Task: estimate the ML-RPBE result for a (1 0 0)-oriented Au3Pb4S6Te3Y8 surface (P4mm).
Answer: adsorption energy of OH by RPBE -1.22 eV

Task: estimate the ML-RPBE result for the (001) surface of MgRhSn2 (Pnma).
Answer: adsorption energy of C by RPBE 3.69 eV

Task: estimate the ML model of the study of adsorption in HSE06 (starting from r2SCAN's structures) result for a (2 -2 1)-oriented Ce2InRh2 surface (P-1).
Answer: adsorption energy of S by HSE06 -2.62 eV

Q: What does ML-RPBE give for a (10-11)-oriented Bi2Sn3Te6 surface (R-3m)?
A: The adsorption energy of H by RPBE is 0.82 eV.

Q: What does ML-DFT (r2SCAN) give for the (001) surface of Be2Zn (I4/mmm)?
A: The adsorption energy of S by r2SCAN is -2.34 eV.

Task: estimate the ML model of the study of adsorption in HSE06+D4 (starting from r2SCAN's structures) result for a (2 1 1)-oriented Ir4TaTe3 surface (I4/mmm).
Answer: adsorption energy of O by HSE06+D4 0.31 eV

Q: What does ML-DFT (r2SCAN) give for a (10-10)-oriented AlAs2Mn surface (P3m1)?
A: The adsorption energy of F by r2SCAN is -1.19 eV.

Q: What does an ML model of the study of adsorption in HSE06+D4 (starting from r2SCAN's structures) give for a (0 0 1)-oriented AsPZr surface (I4/mmm)?
A: The adsorption energy of N2 by HSE06+D4 is 0.38 eV.

Q: What does ML-DFT (r2SCAN) give for the (110) surface of MgCo2P2 (I4/mmm)?
A: The adsorption energy of CH3 by r2SCAN is 0.45 eV.

Task: estimate the ML-DFT (r2SCAN) result for the (3-2-12) surface of Zr2AlGa3Co3Ni3 (R-3).
Answer: adsorption energy of H by r2SCAN -0.94 eV

Task: estimate the ML model of the study of adsorption in HSE06+D4 (starting from r2SCAN's structures) result for a (1 1 2)-oriented Ho2NbO8Sb surface (I-4m2).
Answer: adsorption energy of H by HSE06+D4 -0.89 eV

Task: estimate the ML-DFT (r2SCAN) result for the (101) surface of Cr5Si (Pmmn).
Answer: adsorption energy of H by r2SCAN -0.91 eV

Task: estimate the ML-RPBE result for the (201) surface of Cr2PdB2 (P4/mbm).
Answer: adsorption energy of H by RPBE -0.52 eV

Q: What does ML-DFT (r2SCAN) give for a (1 1 2)-oriented CrPd2Sn6 surface (I4/mmm)?
A: The adsorption energy of NH3 by r2SCAN is -0.91 eV.

Q: What does ML-RPBE give for a (1 0 0)-oriented CaP2Si surface (P4_12_12)?
A: The adsorption energy of CO by RPBE is -0.36 eV.

Q: What does ML-RPBE give for a (0 0 1)-oriented GaPt3V12 surface (Pmmm)?
A: The adsorption energy of H by RPBE is -0.85 eV.

Q: What does ML-DFT (r2SCAN) give for a (3 1 0)-oriented Cu4Fe surface (I4/m)?
A: The adsorption energy of F by r2SCAN is -0.92 eV.

Q: What does ML-RPBE give for a (1 0 2)-oriented GeMg2P4Si surface (I-4)?
A: The adsorption energy of H by RPBE is -0.23 eV.

Task: estimate the ML model of the study of adsorption in HSE06 (starting from r2SCAN+rVV10's structures) result for a (0 1 1)-oriented O3S3Sb4 surface (Pmc2_1).
Answer: adsorption energy of CO by HSE06 -0.18 eV

Task: estimate the ML-DFT (r2SCAN) result for a (1 0 0)-oriented InIr15Mo4 surface (P4/mmm).
Answer: adsorption energy of C by r2SCAN 1.35 eV

Q: What does ML-RPBE give for a (0 0 1)-oriented AgAs2Sc surface (P4/nmm)?
A: The adsorption energy of O by RPBE is 0.38 eV.

Q: What does an ML model of the study of adsorption in HSE06+D4 (starting from r2SCAN's structures) give for a (11-20)-oriented MoSc2Tc3 surface (P6_3/mmc)?
A: The adsorption energy of OH by HSE06+D4 is -2.30 eV.

Task: estimate the ML-DFT (r2SCAN) result for a (1 0 0)-oriented AuBa2CaSr surface (P4/mmm).
Answer: adsorption energy of CO by r2SCAN -1.62 eV

Task: estimate the ML-RPBE result for a (3 3 1)-oriented Fe4MgPd3Sc8 surface (Cmmm).
Answer: adsorption energy of OH by RPBE -2.05 eV

Task: estimate the ML-BEEF-vdW, on RPBE's structures result for a (1 0 0)-oriented InPdSe surface (P2_13).
Answer: adsorption energy of CO by BEEF-vdW -0.50 eV

Task: estimate the ML-DFT (r2SCAN) result for a (0 0 1)-oriented NiPt3 surface (Pmmn).
Answer: adsorption energy of O by r2SCAN 1.18 eV

Q: What does ML-RPBE give for a (1 0 0)-oriented Mg4NaPt4 surface (I422)?
A: The adsorption energy of OH by RPBE is -0.91 eV.

Q: What does an ML model of the study of adsorption in HSE06 (starting from r2SCAN's structures) give for a (0001)-oriented CsGe8S16Ta3W surface (P-6m2)?
A: The adsorption energy of O by HSE06 is 2.06 eV.

Q: What does ML-RPBE give for a (1 0 0)-oriented BiIn2Ni5Pd10Si3 surface (P2_1/m)?
A: The adsorption energy of H by RPBE is -0.11 eV.

Task: estimate the ML model of the study of adsorption in HSE06+D4 (starting from r2SCAN+rVV10's structures) result for a (1 1 1)-oriented Cu3SiY2 surface (Pmm2).
Answer: adsorption energy of O by HSE06+D4 -2.12 eV

Q: What does ML-RPBE give for a (1 0 0)-oriented Er4N4W surface (I4/m)?
A: The adsorption energy of O by RPBE is -2.65 eV.

Task: estimate the ML-BEEF-vdW, on RPBE's structures result for a (1 1 0)-oriented Hg2Ti3Zn4 surface (I4/mmm).
Answer: adsorption energy of N by BEEF-vdW -1.94 eV